Machine-learning estimates, not calculations

When a P6₃/mmc Hf₂S(101̄2)/Fm3̄m LaTe(100) stack is calculated with ML-predicted r²SCAN+rVV10, the work of separation (WoS) is 1.6 J m-2.

We ran ML-predicted r²SCAN+rVV10 on a Fm3̄m HoTe(100)/F4̄3m GaP(100) stack (remark: this method failed a lab check: work of separation) and found that its work of separation (WoS) is 1.18 J m-2.

When an I4/mcm W₅Si₃(110)/Fd3̄m NdPt₂(110) stack is calculated with ML-predicted r²SCAN+rVV10, the work of separation (WoS) is 3.72 J m-2.

When a Fm3̄m Ba₂MgWO₆(111)/Fd3̄m ZnCr₂O₄(111) stack is calculated with ML-predicted r²SCAN+rVV10, the work of separation (WoS) is 1.66 J m-2.

We ran ML-predicted r²SCAN+rVV10 on a F4̄3m YPtSb(110)/Pnma LaScO₃(001) stack and found that its work of separation (WoS) is 1.24 J m-2.

When a P4mm BaTiO₃(100)/Fdd2 PtF₄(100) stack is calculated with ML-predicted r²SCAN+rVV10, the work of separation (WoS) is 1.63 J m-2.

When P4/mmm NbIr(101) on P-6m2 LiPd(0001) is calculated with ML-predicted r²SCAN+rVV10, the work of separation (WoS) is 3.85 J m-2.

When a Fm3̄m BaF₂(110)/Pnma NdGaO₃(001) stack is calculated with ML-predicted r²SCAN+rVV10, the work of separation (WoS) is 0.93 J m-2.

When a Pm3̄m YZn(111)/R3̄c NaNO₃(0001) stack is calculated with ML-predicted r²SCAN+rVV10 (remark: this method failed a lab check: work of separation), the work of separation (WoS) is 2.09 J m-2.

We ran ML-predicted r²SCAN+rVV10 on P-3m1 La2O3(01-11) on P-3m1 CaCd2Sb2(0001) and found that its work of separation (WoS) is 0.68 J m-2.

When a Fm3̄m Cu(100)/Cmcm LaRh(001) stack is calculated with ML-predicted r²SCAN+rVV10, the work of separation (WoS) is 2.47 J m-2.

When a R3̄m Sr₃V₂O₈(0001)/P4₂/mnm SnO₂(101) stack is calculated with ML-predicted r²SCAN+rVV10, the work of separation (WoS) is 1.15 J m-2.

We ran ML-predicted r²SCAN+rVV10 on an Im3̄m Cr(110)/R3̄c AlF₃(011̄2) stack (remark: this method failed a lab check: work of separation) and found that its work of separation (WoS) is 0.74 J m-2.

When the SiO₂(101) (α-cristobalite type)–Al(001) interface is calculated with ML-predicted r²SCAN+rVV10 (remark: this method failed a lab check: a work of adhesion's change between two substrates), the interfacial cleavage energy is 0.2 J m-2.

We ran ML-predicted r²SCAN+rVV10 on a P4/mmm TiAlN₂(001) [rock salt (100)]/I4̄2d CuAlS₂(110) stack (remark: this method failed a lab check: work of separation) and found that its work of separation (WoS) is 1.11 J m-2.

When a P6₃/mmc Ru(0001)/R3̄m HgIn(011̄2) stack is calculated with ML-predicted r²SCAN+rVV10, the work of separation (WoS) is 2.9 J m-2.

We ran ML-predicted r²SCAN+rVV10 on a P6/mmm TaB₂(0001)/Fm3̄m Ca(111) stack and found that its work of separation (WoS) is 2.97 J m-2.

We ran ML-predicted r²SCAN+rVV10 on an I4/mmm In(101)/P6₃/m PrBr₃(101̄0) stack (remark: this method failed a lab check: work of separation) and found that its work of separation (WoS) is 0.23 J m-2.

When an I4/mmm NbPd₃(101)/C2/m SrBi₂O₄(100) stack is calculated with ML-predicted r²SCAN+rVV10 (remark: this method failed a lab check: work of separation), the work of separation (WoS) is 1.8 J m-2.

When I4/mmm In(101) on Fd-3m NdMg2(100) is calculated with ML-predicted r²SCAN+rVV10, the work of separation (WoS) is 1.84 J m-2.

When a Pm3̄m RuAl(110)/P6₃/mmc Ti₃SiC₂(0001) stack is calculated with ML-predicted r²SCAN+rVV10, the work of separation (WoS) is 5.03 J m-2.

We ran ML-predicted r²SCAN+rVV10 on a Pm3̄m MgPd(110)/Fm3̄m Co₂MnGa(110) stack and found that its work of separation (WoS) is 3.16 J m-2.

We ran ML-predicted r²SCAN+rVV10 on a P6₃/mcm Y₅Ge₃(0001)/P3̄m1 La₂O₂Se(0001) stack (remark: this method failed a lab check: work of separation) and found that its work of separation (WoS) is 1.5 J m-2.

When a Pnma Ir₂Si(010)/P6/mmm TaB₂(101̄1) stack is calculated with ML-predicted r²SCAN+rVV10, the work of separation (WoS) is 3.59 J m-2.

We ran ML-predicted r²SCAN+rVV10 on Na(110) on Al-ended Ti3AlC2(0001) (312 MAX structure) (remark: this method has passed no lab check, and failed one on pairs that react) and found that its interfacial cleavage energy is 1.04 J m-2.

When a R3̄c InF₃(112̄0)/F4̄3m AlSb(110) stack is calculated with ML-predicted r²SCAN+rVV10, the work of separation (WoS) is 1.22 J m-2.

We ran ML-predicted r²SCAN+rVV10 on a Fm3̄m ZrB₁₂(100)/P6/mmm YB₂(101̄1) stack and found that its work of separation (WoS) is 3.41 J m-2.

When a P4/mmm TiAl(001)/I4̄ Cu₂ZnSnSe₄(001) stack is calculated with ML-predicted r²SCAN+rVV10 (remark: this method failed a lab check: work of separation), the work of separation (WoS) is 3.74 J m-2.

We ran ML-predicted r²SCAN+rVV10 on a Fm3̄m Ni(111)/F4̄3m CdSe(111)A stack (remark: this method failed a lab check: work of separation) and found that its work of separation (WoS) is 1.71 J m-2.

When a Fd3̄m LaRu₂(100)/Pnma SrRuO₃(010) stack is calculated with ML-predicted r²SCAN+rVV10, the work of separation (WoS) is 4.11 J m-2.

When a Fm3̄m SrF₂(110)/Pm3̄m KMgF₃(100) stack is calculated with ML-predicted r²SCAN+rVV10, the work of separation (WoS) is 1.05 J m-2.

When a P6₃/mmc Zn(0001)/Pm3̄m SrHg(100) stack is calculated with ML-predicted r²SCAN+rVV10, the work of separation (WoS) is 1.48 J m-2.